# Neural-network predictions for possibly hypothetical materials

Calculations on a (120)-oriented Mg7Sc2O10 surface (space group Pmn21) with ML-r2SCAN+U yield an E_vac − E_VBM of 5.20 eV.